Machine-learning estimates, not calculations

MoC (10-11)/Rb2Te (111) interface by ML-estimated r²SCAN+rVV10 (remark: this method failed a lab check: work of separation) → ideal work of separation (W_sep) 0.57 J/m2
ZrW2 (100)/Nb3Pt (100) interface by ML-estimated r²SCAN+rVV10 → ideal work of separation (W_sep) 6 J/m2
SiTe2 (01-11)/RuAl (110) interface by ML-estimated r²SCAN+rVV10 → ideal work of separation (W_sep) 2.4 J/m2
Pm-3m YbHg(100) on P63/m Nb3Se4(10-10) by ML-estimated r²SCAN+rVV10 → ideal work of separation (W_sep) 1.73 J/m2
TiIr3 (111)/Ge2As2Te5 (0001) interface by ML-estimated r²SCAN+rVV10 (remark: this method failed a lab check: work of separation) → ideal work of separation (W_sep) 1.95 J/m2
V(110) on RhSi(001) (FeSi structure) by ML-estimated r²SCAN+rVV10 (remark: this method has passed no lab check, and failed one on pairs that react) → separation work 4.4 J/m2
Zr (10-11)/Ba2OTe (001) interface by ML-estimated r²SCAN+rVV10 (remark: this method failed a lab check: work of separation) → ideal work of separation (W_sep) 0.95 J/m2
Fm-3m Ar(100) on P-3m1 Ge2As2Te5(0001) by ML-estimated r²SCAN+rVV10 → ideal work of separation (W_sep) 0.16 J/m2
Fm-3m Fe3Al(100) on F-43m ScPdSb(100) by ML-estimated r²SCAN+rVV10 (remark: this method failed a lab check: work of separation) → ideal work of separation (W_sep) 2.52 J/m2
SnO (001)/NaHoS2 (10-14) interface by ML-estimated r²SCAN+rVV10 → ideal work of separation (W_sep) 0.44 J/m2
Fm-3m Co2FeAl(110) on P4/nmm BiOCl(001) by ML-estimated r²SCAN+rVV10 (remark: this method failed a lab check: work of separation) → ideal work of separation (W_sep) 0.48 J/m2
Pb (110)/Os (0001) interface by ML-estimated r²SCAN+rVV10 → ideal work of separation (W_sep) 2.5 J/m2